Estimates, from a fitted model

For each compound: ML-estimated bandgap [electron volts]; ML-estimated thermal conductivity [W m⁻¹ K⁻¹]; ML-estimated Debye temperature [K]
Pbca Na0.3Li0.7GaTe2O6: 4.21 1.43 314
Ag2Ga2Te3S: 1.54 0.80 190
FGe3O8Sr3: 5.08 2.41 418
I-42m Ag2BaGeTe4: 0.90 0.56 146
Pna21 Ca2O10RbSb3: 3.92 2.17 462
CdSe0.28Te0.72: 1.40 2.57 165
BRbSe2: 2.75 1.40 139
SbPO: 1.79 5.1 253
C2/c MnNa2O8S2: 5.86 1.87 418
erbium titanium iron sulfide ErTiFeS5: 0.57 1.15 331
In8S0.6Te14.4: 0.98 0.59 157
Cd3K2S12Sn3Tl4: 2.11 0.62 169
Li2SnWO6: 3.79 3.80 471
Ge3O12Sc2Sr3: 4.94 3.50 520
strontium neodymium zirconium oxide SrNd2Zr3O10: 5.00 1.56 502
F7La6S10SbSm2: 2.25 1.45 305